* Sc₂Si₄NiPd₈Rh₂ in P3m1: ML-r²SCAN second-order elastic constant C12 143 GPa
* Fe₂ScSbSe₅ in P2₁: ML-r2SCAN+rVV10 spontaneous magnetization 0.00 T